These calculated values have been blurred a little, so none is exact

m-HfO2, pair made of a hydrogen interstitial defect and a fluorine interstitial defect (H_i–F_i) by approximate HSE06 (remark: F_i–H_i can rearrange into a lower defect; F_i can rearrange into a lower defect) -> binding energy (positive if they attract) (F_i(-1) + H_i(-1) → F_i–H_i(-2)) -0.19 eV